Machine-learning estimates, not calculations

[estimated HSE06 hybrid DFT] GaN, Ag_Ga–Y_Ga center: complex binding energy (Ag_Ga¹⁻ + Y_Ga⁰ → (Ag_Ga–Y_Ga)¹⁻, energy cost of separating the pair) = 0.11 eV
[ML-predicted HSE06 hybrid DFT] HfO₂ [Pca2₁, #29], C_O–Mo_Hf center (remark: shallow levels aren't counted): (2−/3−) charge transition level below the CBM = 0.95 eV
[surrogate r2SCAN meta-GGA] θ-Al₂O₃ [C2/m, #12], Si interstitial migration, charge state -2: migration barrier = 0.91 eV
[surrogate r2SCAN meta-GGA] bixbyite Sc₂O₃ [Ia3̄, #206], N interstitial migration, charge state -1: migration barrier = 1.48 eV
[estimated r2SCAN meta-GGA] diamond-cubic C [Fd3̄m, #227], S interstitial migration, charge state +2: migration barrier = 2.46 eV
[ML-estimated HSE06 hybrid DFT] beta-Ga₂O₃ [C2/m, #12], La_Ga–Li_Ga center: complex binding energy (La_Ga⁰ + Li_Ga²⁻ → (La_Ga–Li_Ga)²⁻, energy cost of separating the pair) = 0.31 eV
[estimated r2SCAN meta-GGA] 4H-SiC [P6₃mc, #186], vacancy-assisted diffusion of substitutional Co on Si sites, charge state +1: migration barrier = 5.15 eV
[surrogate HSE06 hybrid DFT] zincblende BAs, Ba_B–Hᵢ center (remark: shallow levels aren't counted): (1−/2−) charge transition level above the VBM = 1.7 eV
[surrogate HSE06 hybrid DFT] YF3 [Pnma], Sn migration by the interstitial mechanism, orthorhombic, charge +2: migration barrier = 1.35 eV
[estimated HSE06 hybrid DFT] 2H-MoS₂ [P6₃/mmc, #194], Cl_S–Te_S center: complex binding energy (Cl_S⁰ + Te_S⁰ → (Cl_S–Te_S)⁰, energy cost of separating the pair) = -0.02 eV
[estimated HSE06 hybrid DFT] AlN, K_Al–Ti_Al center: complex binding energy (K_Al²⁻ + Ti_Al⁰ → (K_Al–Ti_Al)²⁻, energy cost of separating the pair) = 0.26 eV
[ML-estimated r2SCAN meta-GGA] ordered zincblende InGaAs₂ [P4̄m2, #115], W interstitial migration, charge state +3: migration barrier = 1.27 eV
[surrogate HSE06 hybrid DFT] ceria (CeO₂), Na_Ce–Zr_Ce center: complex binding energy (neutral pair from neutral constituents, energy cost of separating the pair) = 0.59 eV
[ML-estimated HSE06 hybrid DFT] HfZrO₄ [Pc, #7], N_O–Cuᵢ center, an ordered alloy: complex binding energy (EF = Ev + Eg/2, energy cost of separating the pair) = 0.67 eV
[surrogate HSE06 hybrid DFT] wurtzite BeO [P6₃mc, #186], Pt interstitial migration, charge state 0: migration barrier = 1.11 eV
[ML-estimated HSE06 hybrid DFT] HfSiO₄ [I4₁/amd, #141], Al_Si–Mg_Hf center: complex binding energy (neutral pair from neutral constituents, energy cost of separating the pair) = 0.78 eV
[ML-predicted HSE06 hybrid DFT] Si, O interstitial paired with a vanadium interstitial (remark: shallow levels aren't counted): (1+/0) charge transition level below the CBM = 0.04 eV
[ML-estimated r2SCAN meta-GGA] bixbyite Y₂O₃ [Ia3̄, #206], N interstitial migration, charge state +1: migration barrier = 1.84 eV
[ML-estimated HSE06 hybrid DFT] monoclinic ZrO₂, Ti_Zr–Feᵢ center: complex binding energy (Ti_Zr⁰ + Feᵢ¹⁺ → (Ti_Zr–Feᵢ)¹⁺, energy cost of separating the pair) = 0.29 eV
[estimated HSE06 hybrid DFT] GaP, Al_Ga–Li_Ga center: complex binding energy (Al_Ga⁰ + Li_Ga¹⁻ → (Al_Ga–Li_Ga)¹⁻, energy cost of separating the pair) = 0.05 eV
[surrogate HSE06 hybrid DFT] InP, Te interstitial migration, charge state +2: migration barrier = 1.2 eV
[ML-predicted HSE06 hybrid DFT] zincblende ZnS [F4̄3m, #216], Re_Zn–Si_Zn center: complex binding energy (EF = Ev + Eg/2, energy cost of separating the pair) = -0.46 eV
[ML-r2SCAN meta-GGA] ZnO, Ga interstitial migration, charge state +1: migration barrier = 0.94 eV
[estimated HSE06 hybrid DFT] InGaZnO4 [P2/m], Hf on Ga's site next to interstitial O, an ordered alloy: complex binding energy (Hf_Ga¹⁺ + Oᵢ⁰ → (Hf_Ga–Oᵢ)¹⁺, energy cost of separating the pair) = 0.31 eV